Estimates from a network trained on simulations for known or invented materials.

yttrium vanadium oxide (YVO3) in R-3 was studied in ML-r2SCAN meta-GGA, where its modulus of elasticity in shear equals 62 GPa.

lanthanum gallium silicide (LaGa2Si2) in I4/mmm was studied in ML-r2SCAN meta-GGA, where its modulus of elasticity in shear equals 21.7 GPa.

intermetallic Cs2RbAg3Bi2 in R-3m was studied in ML-r2SCAN+rVV10, where its modulus of elasticity in shear equals 8.3 GPa.

potassium gadolinium fluoride (KGdF4) in Pnma was studied in ML-r2SCAN meta-GGA, where its modulus of elasticity in shear equals 31.9 GPa.